According to an ML model of the study of adsorption in HSE06+D4 (starting from r²SCAN's structures), the (10-1) TmTaO₄ surface [C2/m] has an energy of adsorption of OH from the D4-corrected HSE06 hybrid functional of 1.92 eV.
According to ML-r²SCAN, quasi-harmonic to first order, Ca3ZnCu8O12 [P3m1] has an average linear CTE at room temperature (r2SCAN) of 8.8 10⁻⁶/K.
According to ML-DFT (r2SCAN), ZrNiGa₄ [Pmma] has an unscreened plasma frequency of 3.73 eV.
According to ML-HSE06 + SOC, In₀.₁₈₇₅Ga₀.₈₁₂₅As₀.₀₆₂₅Sb₀.₉₃₇₅/GaAs₁₋ₓSbₓ (x = 0.875), pseudomorphic on GaSb(001) (remark: this method failed a lab check) has a conduction band step from the first layer to the second layer of -0.01 eV.
At the ML-r²SCAN+rVV10 with HSE06 band edges level, Pm-3m ScAl3(111) on Pnma GdScO3(110) (remark: this method failed a lab check; 4f levels left out) shows an n-type Schottky barrier of 2.40 eV.
At the ML-hybrid DFT (HSE06) level, a C dopant on a N site in Li₄Ca₂MgSi₂N₆ [C2/m] (remark: further charges may be stable) shows a trap level Et − Ev (0/-) of 1.49 eV.
At the ML-r²SCAN+rVV10 with HSE06 band edges level, tetragonal Ba₃SiO₅(110) on a rhombohedral RhF₃(01-12) substrate shows a valence band step from the substrate to the film of 0.71 eV.
At the ML-r²SCAN+rVV10 with HSE06 band edges level, monolayer WSe₂ in contact with NiTe₂ (remark: this method failed a lab check) shows an n-type Schottky barrier of 1.06 eV.
At the ML-r²SCAN+rVV10 level, monolayer GaS on VN(100) shows a work of separation without relaxation of 0.49 J m-2.
According to ML-r²SCAN+rVV10, C14H15N5S [P-1] has a hole effective mass of 9.1 m_e.
At the ML-r²SCAN+rVV10 level, monolayer Bi2Te3 on Tl(10-10) shows a work of separation without relaxation of 0.45 J m-2.
According to ML-r²SCAN and r²SCAN+rVV10, Sr₃Ga₃As₃SeS₂ [P-1] has a low-frequency dielectric constant of 14.1.